Surrogate-model predictions

rhombohedral Pt3Te4(0001)/tetragonal Hf3Te2(001) stack; surrogate r²SCAN+rVV10; work of interfacial separation 0.36 J/m2
monoclinic YTaO4(010)/trigonal Pr2O3(0001) stack; surrogate r²SCAN+rVV10; work of interfacial separation 1.48 J/m2
tetragonal Pd4Se(100)/tetragonal AlGaAs2(112) [zincblende (110)] stack; surrogate r²SCAN+rVV10 (remark: this method failed a lab check: work of separation); work of interfacial separation 2.35 J/m2
tetragonal Pt3Ge(211)/hexagonal NbN(10-11) stack; surrogate r²SCAN+rVV10; work of interfacial separation 3.96 J/m2
cubic SrMg(111)/face-centered cubic Ag(111) stack; surrogate r²SCAN+rVV10; work of interfacial separation 1.74 J/m2
C2/m TaTe2(20-1) on Cmcm BaPd(010); surrogate r²SCAN+rVV10; work of interfacial separation 1.1 J/m2
FeB-type TiB(101)/rhombohedral KYS2(10-14) stack; surrogate r²SCAN+rVV10 (remark: this method failed a lab check: work of separation); work of interfacial separation 1.38 J/m2
corundum-type Al2O3(01−12)–Zr(0001) interface; surrogate r²SCAN+rVV10 (remark: this method failed a lab check: a work of adhesion's change between two substrates); work of separation (WoS) 2.15 J/m2
Fd-3m HfW2(111) on Fm-3m NaCl(100); surrogate r²SCAN+rVV10 (remark: this method failed a lab check: work of separation); work of interfacial separation 0.6 J/m2
NaCl-type TbAs(100)/β-Co(110) stack; surrogate r²SCAN+rVV10; work of interfacial separation 2.54 J/m2
α-V3S(110)/zinc-blende AgI(110) stack; surrogate r²SCAN+rVV10 (remark: this method failed a lab check: work of separation); work of interfacial separation 1.1 J/m2
FeB-type TiB(101)/face-centered cubic Au(100) stack; surrogate r²SCAN+rVV10; work of interfacial separation 4.13 J/m2
ZrSiO4(101)–Ca(111) interface; surrogate r²SCAN+rVV10 (remark: this method failed a lab check: a work of adhesion's change between two substrates); work of separation (WoS) 1.66 J/m2
orthorhombic HfSi(110)/cubic CoAl(110) stack; surrogate r²SCAN+rVV10; work of interfacial separation 3.14 J/m2
InSe(0001) [P6_3/mmc]/P-AuBr(001) stack; surrogate r²SCAN+rVV10; work of interfacial separation 0.19 J/m2
tetragonal Zr5Te4(110)/tetragonal Pt2Si(100) stack; surrogate r²SCAN+rVV10; work of interfacial separation 1.63 J/m2
α-Th(110)/polar orthorhombic ZrO2(110) stack; surrogate r²SCAN+rVV10 (remark: this method failed a lab check: work of separation); work of interfacial separation 2.53 J/m2
cubic Nb3Al2C(110)/face-centered cubic Pt(110) stack; surrogate r²SCAN+rVV10; work of interfacial separation 5.51 J/m2
hexagonal TiB2(0001)/rhombohedral Ba3Nb2O8(01-12) stack; surrogate r²SCAN+rVV10 (remark: this method failed a lab check: work of separation); work of interfacial separation 1.75 J/m2
Fd-3m Fe3O4(100) on I4/mcm RbN3(112); surrogate r²SCAN+rVV10 (remark: this method failed a lab check: work of separation); work of interfacial separation 1.05 J/m2
cubic V3Si(100)/cubic Li2AgSb(100) stack; surrogate r²SCAN+rVV10 (remark: this method failed a lab check: work of separation); work of interfacial separation 2.25 J/m2
orthorhombic SrSn(010)/triclinic CaGe2O5(010) stack; surrogate r²SCAN+rVV10 (remark: this method failed a lab check: work of separation); work of interfacial separation 0.76 J/m2
tetragonal PbClF(001)/spinel ZnCr2O4(100) stack; surrogate r²SCAN+rVV10; work of interfacial separation 1.06 J/m2
rhombohedral Ti5Al2C3(0001)/t-ZrO2(101) stack; surrogate r²SCAN+rVV10 (remark: this method failed a lab check: work of separation); work of interfacial separation 2.44 J/m2